Properties predicted by machine learning for real and hypothetical materials (not calculations)

Calculations on Au$_{4}$CuPt (Cmcm, no. 63) with ML-r2SCAN meta-GGA yield a reflectivity for light of wavelength 633 nm of 62.7 %.